Estimated by a model fitted to DFT

Formula & Symmetry & Case & Method & Result \\
\hline
wurtzite AlN & - & substitutional Li on the Al site with the Ga-on-N substitution as its nearest neighbour & surrogate HSE06 & binding energy, neutral complex from neutral partners 4.84 eV \\
monoclinic ZrO2 & - & W_Zr-K_i complex & ML-predicted HSE06 & charge-neutral pair binding energy 0.83 eV \\
hexagonal La2O3 & - & extra, interstitial Fe atom paired with interstitial O & ML-predicted HSE06 & defect-pair binding energy for Fe_i(+3) + O_i(0) → Fe_i–O_i(+3) 0.21 eV \\
β-Si3N4 & - & Ca-on-Si substitution directly beside an extra Na atom between lattice sites & ML-predicted HSE06 & fixed-charge binding energy for Ca_Si(-1) + Na_i(+1) → Ca_Si–Na_i(0) 1.21 eV \\
Hf0.5Zr0.5O2 in hafnia's polar orthorhombic form, with Hf and Zr in alternate (001) planes & - & Se_O-Ti_Hf pair & ML-HSE06 & fixed-charge binding energy for Se_O(+6) + Ti_Hf(0) → Se_O–Ti_Hf(+6) 1.44 eV \\
monoclinic HfO2 & P21/c & Ti on Hf's site next to interstitial Na & surrogate HSE06 & binding energy at E_F = the conduction band's bottom 0.76 eV \\
hafnon, HfSiO4 & - & Nb_Si-P_Si complex & estimated HSE06 & defect-pair binding energy for Nb_Si(0) + P_Si(+1) → Nb_Si–P_Si(+1) 0.14 eV \\
zinc-blende ZnTe & - & Ti_Zn-Cl_i complex & ML-estimated HSE06 & charge-conserving binding energy for Ti_Zn(+2) + Cl_i(-1) → Ti_Zn–Cl_i(+1) 0.9 eV \\
germanium & - & Fe on Ge's site next to In on Ge's site & estimated HSE06 & binding energy of the -1 complex 0.11 eV \\
zinc-blende GaP & - & substitutional arsenic on the phosphorus sublattice next to nitrogen at a phosphorus site & ML-estimated HSE06 & neutral complex dissociation energy 0.07 eV \\
4H-SiC & P63mc & P on C's site next to Pt on Si's site & ML-predicted HSE06 & binding energy when E_F lies at the conduction band's bottom 2.02 eV \\
cuprite Cu2O & - & nearest-neighbour pair of the Mg_Cu substitutional defect and a single C atom replacing O & ML-predicted HSE06 & energy released by the reaction C_O(-1) + Mg_Cu(0) → C_O–Mg_Cu(-1) 1.26 eV \\
romarchite (SnO) & - & pair made of fluorine at the oxygen position and vanadium in an interstitial position & ML-predicted DFT-HSE06 & E_bind for F_O^{+} + vanadium_i^{+} → (F_O-vanadium_i)^{2+} (positive = bound) -0.09 eV \\
α-quartz SiO2 & - & Ca on Si's site next to Y on Si's site & estimated HSE06 & binding energy at E_F = the conduction band's bottom -1.47 eV \\
rutile stannic oxide & - & Li-for-Sn substitution neighboring the vanadium interstitial & ML-predicted HSE06 & binding energy (positive if they attract) (Li_Sn(-3) + vanadium_i(+2) → Li_Sn–vanadium_i(-1)) 4.09 eV \\
θ-Al2O3 & C2/m & first-neighbour pair formed by a vacancy on the Al sublattice and substitutional Se on the O site & ML-estimated HSE06 & binding energy for Se_O(0) + v_Al(-2) → Se_O–v_Al(-2) 2.49 eV \\
wurtzite ZnO & P63mc & Cl_i interstitial beside substitutional selenium on the oxygen sublattice & estimated HSE06 & binding energy (positive if they attract) (Se_O(0) + Cl_i(+1) → Se_O–Cl_i(+1)) 0.07 eV \\
wurtzite GaN & - & nearest-neighbor pair of a fluorine atom at an interstitial site and tin replacing a gallium atom & surrogate HSE06 & binding energy (attraction positive) for Sn_Ga(+1) + F_i(-1) → Sn_Ga–F_i(0) 0.62 eV \\
zinc-blende GaAs & - & single In atom replacing Ga with the N_i defect as its nearest neighbour & ML-predicted HSE06 & defect-pair binding energy for In_Ga(0) + N_i(-1) → In_Ga–N_i(-1) 0.06 eV \\
2H-WSe2 & - & Zr_W-Cu_i complex & estimated HSE06 & binding energy evaluated at the conduction band's bottom 0.83 eV \\
SiGe, ordered as zinc blende (the real alloy is random) & - & one Li atom in place of a host Si atom and one N atom in an interstitial position side by side & estimated HSE06 & binding energy associated with Li_Si(-2) + N_i(0) → Li_Si–N_i(-2) 1.13 eV \\
CaF2 & Fm-3m & interstitial O atom next to one B atom in place of a host Ca atom & ML-estimated HSE06 & binding energy (positive if they attract) (between neutral defects) 4.92 eV \\
β-Ga2O3 & C2/m & 1NN complex of the Al-on-Ga substitution with a single Mo atom replacing Ga & surrogate HSE06 & pair binding energy at total charge +1 -0.02 eV \\
argutite (GeO2) & - & one Co atom in an interstitial position in the first coordination shell of a single Ca atom replacing Ge & ML-estimated HSE06 & binding energy associated with Ca_Ge(-2) + Co_i(+2) → Ca_Ge–Co_i(0) 2.13 eV \\